Output of a DFT surrogate for materials that may not exist

crystal & method & dipole-induced potential shift at the interface [eV] \\
\hline
HfC(100) grown on Si(111) & ML-r2SCAN+rVV10 & -0.57 \\
Ba5Ta4O15(0001) grown on SiO2(100) (I-42d), lattice match 3 & ML-r2SCAN+rVV10 & -1.32 \\